ML-r2SCAN meta-GGA gives hexagonal Si3As2O9 (P63/m) a predicted bandgap of 5.43 eV. ML-r²SCAN+rVV10 gives amorphous Al66Co34 oxynitride with 15% N (remark: a learned potential made the glass) an energy of formation of -2.51 eV atom⁻¹. ML-r2SCAN meta-GGA predicts that orthorhombic ScBiY2S6 (Ibca) has an electron effective mass m* of 1.02 m_0. ML-r2SCAN meta-GGA predicts that a neutral Pt vacancy in V2Pt9In (P4/mmm) (Pt-rich) has an E_form of 1.27 eV. ML-r²SCAN+rVV10 predicts that orthorhombic AlGaRb2S4 (Fddd) has an electron effective mass m* of 0.48 m_0. ML-r²SCAN+rVV10 predicts that BL As2PtSe6 (remark: this method failed a lab check) has a separation energy per unit area of 0.311 J/m^2. ML-r2SCAN meta-GGA predicts that orthorhombic Pt3Sb (Cmcm) has a G of 37.7 GPa. an ML model of a learned potential gives amorphous Si56Au24Ta20 oxynitride with 31% N a volumetric mass density of 4.51 g cm⁻³. an ML model of the study of adsorption in HSE06 (starting from r²SCAN's structures) gives hexagonal Mn12Tm2P7 (11-21) (P-6) a HSE06 adsorption energy of COOH of -2.15 eV. ML-r2SCAN meta-GGA gives a dilute solid solution of yttrium in cubic Ru (P4132) an enthalpy of solution from the pure element of 1.25 eV. ML-r²SCANh predicts that Mg2NbN3 (Cmcm) has a predicted bandgap of 2.14 eV. ML-r2SCAN meta-GGA predicts that monoclinic PbLa2O5 (C2/c) (T = 300 K) has a lattice thermal conductivity κl in the absence of isotopic disorder of 2.68 W/m·K.